{"formula": "PbTiO₃–LaLuO₃ heterointerface, pseudomorphic on LaScO₃(001)", "xc": "an ML model of a dielectric-dependent hybrid with spin–orbit coupling", "remark": "this method failed a lab check", "VBM of PbTiO₃ relative to LaLuO₃ [eV]": 0.65}
{"formula": "SrTiO₃–LaAl₀.₅Sc₀.₅O₃ heterointerface, pseudomorphic on SrSnO₃(001)", "xc": "an ML model of a dielectric-dependent hybrid with spin–orbit coupling", "remark": "this method failed a lab check", "VBM of SrTiO₃ relative to LaAl₀.₅Sc₀.₅O₃ [eV]": 0.44}
{"formula": "NaSbO₃–K₀.₅Ag₀.₅Nb₀.₇₅Sb₀.₂₅O₃ heterointerface, pseudomorphic on KTa₀.₅Sb₀.₅O₃(001)", "xc": "an ML model of a dielectric-dependent hybrid with spin–orbit coupling", "remark": "this method failed a lab check", "VBM of NaSbO₃ relative to K₀.₅Ag₀.₅Nb₀.₇₅Sb₀.₂₅O₃ [eV]": -0.65}
{"formula": "Ba₀.₅Pb₀.₅TiO₃–YAl₀.₇₅Sc₀.₂₅O₃ heterointerface, pseudomorphic on SrTiO₃(001)", "xc": "an ML model of a dielectric-dependent hybrid with spin–orbit coupling", "remark": "this method failed a lab check", "VBM of Ba₀.₅Pb₀.₅TiO₃ relative to YAl₀.₇₅Sc₀.₂₅O₃ [eV]": 1.19}
{"formula": "SrTiO3/SrSnO3 on GdScO3(001)", "xc": "an ML model of a dielectric-dependent hybrid with spin–orbit coupling", "remark": "this method failed a lab check", "VBM of SrTiO₃ relative to SrSnO₃ [eV]": 1.05}
{"formula": "SrHfO₃–Sr₀.₅Pb₀.₅Sn₀.₅Ti₀.₅O₃ heterointerface, pseudomorphic on Sr₀.₅Ca₀.₅Zr₀.₅Ti₀.₅O₃(001)", "xc": "an ML model of a dielectric-dependent hybrid with spin–orbit coupling", "remark": "this method failed a lab check", "VBM of SrHfO₃ relative to Sr₀.₅Pb₀.₅Sn₀.₅Ti₀.₅O₃ [eV]": -1.17}
{"formula": "La₀.₅Bi₀.₅LuO₃–AgNbO₃ heterointerface, pseudomorphic on SrTiO₃(001)", "xc": "an ML model of a dielectric-dependent hybrid with spin–orbit coupling", "remark": "this method failed a lab check", "VBM of La₀.₅Bi₀.₅LuO₃ relative to AgNbO₃ [eV]": 0.33}
{"formula": "β-Al₁.₂₅In₀.₅Ga₀.₂₅O₃–β-Al₀.₇₅In₀.₅Ga₀.₇₅O₃ heterointerface, pseudomorphic on β-In₀.₂₅Ga₁.₇₅O₃(010)", "xc": "an ML model of a dielectric-dependent hybrid with spin–orbit coupling", "remark": "this method failed a lab check", "VBM of β-Al₁.₂₅In₀.₅Ga₀.₂₅O₃ relative to β-Al₀.₇₅In₀.₅Ga₀.₇₅O₃ [eV]": -0.17}
{"formula": "KTaO₃–Ba₀.₅Ca₀.₅TiO₃ heterointerface, pseudomorphic on Ba₀.₅Ca₀.₅TiO₃(001)", "xc": "an ML model of a dielectric-dependent hybrid with spin–orbit coupling", "remark": "this method failed a lab check", "VBM of KTaO₃ relative to Ba₀.₅Ca₀.₅TiO₃ [eV]": -0.44}
{"formula": "β-Al₀.₅Ga₁.₅O₃–β-Al₀.₅In₀.₂₅Ga₁.₂₅O₃ heterointerface, pseudomorphic on β-Al₀.₂₅In₀.₂₅Ga₁.₅O₃(010)", "xc": "an ML model of a dielectric-dependent hybrid with spin–orbit coupling", "remark": "this method failed a lab check", "VBM of β-Al₀.₅Ga₁.₅O₃ relative to β-Al₀.₅In₀.₂₅Ga₁.₂₅O₃ [eV]": -0.01}
{"formula": "SrTiO₃–CaSnO₃ heterointerface, pseudomorphic on PbSnO₃(001)", "xc": "an ML model of a dielectric-dependent hybrid with spin–orbit coupling", "remark": "this method failed a lab check", "VBM of SrTiO₃ relative to CaSnO₃ [eV]": 1.08}
{"formula": "β-Al₁.₂₅Ga₀.₇₅O₃–β-Al₀.₅Ga₁.₅O₃ heterointerface, pseudomorphic on β-Al₀.₇₅In₀.₂₅GaO₃(010)", "xc": "an ML model of a dielectric-dependent hybrid with spin–orbit coupling", "remark": "this method failed a lab check", "VBM of β-Al₁.₂₅Ga₀.₇₅O₃ relative to β-Al₀.₅Ga₁.₅O₃ [eV]": -0.15}
{"formula": "SrSn0.5Ti0.5O3/KTa0.75Nb0.25O3 on SrSnO3(001)", "xc": "an ML model of a dielectric-dependent hybrid with spin–orbit coupling", "remark": "this method failed a lab check", "VBM of SrSn₀.₅Ti₀.₅O₃ relative to KTa₀.₇₅Nb₀.₂₅O₃ [eV]": -0.27}
{"formula": "β-Ga2O3/β-Al1.5Ga0.5O3 on β-Al1.5Ga0.5O3(001)", "xc": "an ML model of a dielectric-dependent hybrid with spin–orbit coupling", "remark": "this method failed a lab check", "VBM of β-Ga₂O₃ relative to β-Al₁.₅Ga₀.₅O₃ [eV]": 0.30}
{"formula": "SrSn0.75Ti0.25O3/KNbO3 on KNbO3(001)", "xc": "an ML model of a dielectric-dependent hybrid with spin–orbit coupling", "remark": "this method failed a lab check", "VBM of SrSn₀.₇₅Ti₀.₂₅O₃ relative to KNbO₃ [eV]": -0.43}
{"formula": "SrHf₀.₅Sn₀.₅O₃–Ba₀.₅Ca₀.₅HfO₃ heterointerface, pseudomorphic on KTaO₃(001)", "xc": "an ML model of a dielectric-dependent hybrid with spin–orbit coupling", "remark": "this method failed a lab check", "VBM of SrHf₀.₅Sn₀.₅O₃ relative to Ba₀.₅Ca₀.₅HfO₃ [eV]": -0.23}
{"formula": "Ba₀.₅Pb₀.₅Ti₀.₇₅Ge₀.₂₅O₃–Ba₀.₅Ca₀.₅Hf₀.₅Ti₀.₅O₃ heterointerface, pseudomorphic on Ba₀.₅Ca₀.₅Hf₀.₅Ti₀.₅O₃(001)", "xc": "an ML model of a dielectric-dependent hybrid with spin–orbit coupling", "remark": "this method failed a lab check", "VBM of Ba₀.₅Pb₀.₅Ti₀.₇₅Ge₀.₂₅O₃ relative to Ba₀.₅Ca₀.₅Hf₀.₅Ti₀.₅O₃ [eV]": 0.97}
{"formula": "La₀.₅Bi₀.₅ScO₃–CaTiO₃ heterointerface, pseudomorphic on La₀.₅Y₀.₅ScO₃(001)", "xc": "an ML model of a dielectric-dependent hybrid with spin–orbit coupling", "remark": "this method failed a lab check", "VBM of La₀.₅Bi₀.₅ScO₃ relative to CaTiO₃ [eV]": 0.67}
{"formula": "β-Al₁.₂₅In₀.₅Ga₀.₂₅O₃–β-Al₁.₂₅In₀.₂₅Ga₀.₅O₃ heterointerface, pseudomorphic on β-Al₀.₅Ga₁.₅O₃(−201)", "xc": "an ML model of a dielectric-dependent hybrid with spin–orbit coupling", "remark": "this method failed a lab check", "VBM of β-Al₁.₂₅In₀.₅Ga₀.₂₅O₃ relative to β-Al₁.₂₅In₀.₂₅Ga₀.₅O₃ [eV]": 0.26}
{"formula": "BaSnO₃–SrGeO₃ heterointerface, pseudomorphic on SrTiO₃(001)", "xc": "an ML model of a dielectric-dependent hybrid with spin–orbit coupling", "remark": "this method failed a lab check", "VBM of BaSnO₃ relative to SrGeO₃ [eV]": -0.69}
{"formula": "BaZrO₃–PbTiO₃ heterointerface, pseudomorphic on Sr₀.₅Pb₀.₅Zr₀.₂₅Hf₀.₇₅O₃(001)", "xc": "an ML model of a dielectric-dependent hybrid with spin–orbit coupling", "remark": "this method failed a lab check", "VBM of BaZrO₃ relative to PbTiO₃ [eV]": -1.36}
{"formula": "Ba₀.₅Sr₀.₅ZrO₃–YInO₃ heterointerface, pseudomorphic on PbZr₀.₅Hf₀.₅O₃(001)", "xc": "an ML model of a dielectric-dependent hybrid with spin–orbit coupling", "remark": "this method failed a lab check", "VBM of Ba₀.₅Sr₀.₅ZrO₃ relative to YInO₃ [eV]": -0.53}
{"formula": "K₀.₅Na₀.₅NbO₃–KNb₀.₅Sb₀.₅O₃ heterointerface, pseudomorphic on SrHfO₃(001)", "xc": "an ML model of a dielectric-dependent hybrid with spin–orbit coupling", "remark": "this method failed a lab check", "VBM of K₀.₅Na₀.₅NbO₃ relative to KNb₀.₅Sb₀.₅O₃ [eV]": 0.45}
{"formula": "Sr0.5Ca0.5TiO3/SrSn0.5Ti0.5O3 on KTaO3(001)", "xc": "an ML model of a dielectric-dependent hybrid with spin–orbit coupling", "remark": "this method failed a lab check", "VBM of Sr₀.₅Ca₀.₅TiO₃ relative to SrSn₀.₅Ti₀.₅O₃ [eV]": 0.54}
{"formula": "Ca₀.₅Pb₀.₅Zr₀.₅Hf₀.₅O₃–SrTiO₃ heterointerface, pseudomorphic on SrHfO₃(001)", "xc": "an ML model of a dielectric-dependent hybrid with spin–orbit coupling", "remark": "this method failed a lab check", "VBM of Ca₀.₅Pb₀.₅Zr₀.₅Hf₀.₅O₃ relative to SrTiO₃ [eV]": 0.49}
{"formula": "Ba₀.₅Sr₀.₅HfO₃–Sr₀.₅Pb₀.₅SnO₃ heterointerface, pseudomorphic on La₀.₅Bi₀.₅In₀.₅Y₀.₅O₃(001)", "xc": "an ML model of a dielectric-dependent hybrid with spin–orbit coupling", "remark": "this method failed a lab check", "VBM of Ba₀.₅Sr₀.₅HfO₃ relative to Sr₀.₅Pb₀.₅SnO₃ [eV]": -0.74}
{"formula": "BaGeO3/PbZr0.5Ti0.5O3 on LaScO3(001)", "xc": "an ML model of a dielectric-dependent hybrid with spin–orbit coupling", "remark": "this method failed a lab check", "VBM of BaGeO₃ relative to PbZr₀.₅Ti₀.₅O₃ [eV]": -0.78}
{"formula": "β-ScRh₀.₂₅Y₀.₇₅O₃–β-Al₁.₂₅Ga₀.₇₅O₃ heterointerface, pseudomorphic on β-Al₀.₅Ga₁.₅O₃(010)", "xc": "an ML model of a dielectric-dependent hybrid with spin–orbit coupling", "remark": "this method failed a lab check", "VBM of β-ScRh₀.₂₅Y₀.₇₅O₃ relative to β-Al₁.₂₅Ga₀.₇₅O₃ [eV]": 0.50}
{"formula": "BaTiO₃–Y₀.₅Bi₀.₅Al₀.₂₅Sc₀.₇₅O₃ heterointerface, pseudomorphic on GdScO₃(001)", "xc": "an ML model of a dielectric-dependent hybrid with spin–orbit coupling", "remark": "this method failed a lab check", "VBM of BaTiO₃ relative to Y₀.₅Bi₀.₅Al₀.₂₅Sc₀.₇₅O₃ [eV]": -0.78}
{"formula": "Sr₀.₅Pb₀.₅Zr₀.₅Hf₀.₅O₃–LaAl₀.₅Y₀.₅O₃ heterointerface, pseudomorphic on Sr₀.₅Pb₀.₅Zr₀.₅Hf₀.₅O₃(001)", "xc": "an ML model of a dielectric-dependent hybrid with spin–orbit coupling", "remark": "this method failed a lab check", "VBM of Sr₀.₅Pb₀.₅Zr₀.₅Hf₀.₅O₃ relative to LaAl₀.₅Y₀.₅O₃ [eV]": 0.66}
{"formula": "β-Al₀.₂₅Ga₁.₇₅O₃–β-Al₀.₇₅In₀.₅Ga₀.₇₅O₃ heterointerface, pseudomorphic on β-Al₀.₂₅In₀.₂₅Ga₁.₅O₃(−201)", "xc": "an ML model of a dielectric-dependent hybrid with spin–orbit coupling", "remark": "this method failed a lab check", "VBM of β-Al₀.₂₅Ga₁.₇₅O₃ relative to β-Al₀.₇₅In₀.₅Ga₀.₇₅O₃ [eV]": -0.24}
{"formula": "β-Al₀.₂₅In₀.₅Ga₁.₂₅O₃–β-In₀.₂₅Ga₁.₇₅O₃ heterointerface, pseudomorphic on β-AlIn₀.₅Ga₀.₅O₃(010)", "xc": "an ML model of a dielectric-dependent hybrid with spin–orbit coupling", "remark": "this method failed a lab check", "VBM of β-Al₀.₂₅In₀.₅Ga₁.₂₅O₃ relative to β-In₀.₂₅Ga₁.₇₅O₃ [eV]": 0.15}